Estimated by a model fitted to DFT

When vacancy-mediated chromium diffusion in SiC (P63mc) (4H, on C's site, paired with a vacancy of C, charge +1) is calculated with ML-HSE06, the migration energy is 5.17 eV.
We ran surrogate r2SCAN on diffusing Se interstitials carrying total charge 0 in anatase TiO2 and found that its migration barrier is 1.1 eV.